Properties predicted by machine learning for materials that may not exist.

We ran ML-r²SCAN with HSE06 band edges on As on O's site in SrAl2Ga2O7 [R32] (remark: further charges may be stable) and found that its E(0/-) - E_VBM is 3.5 eV.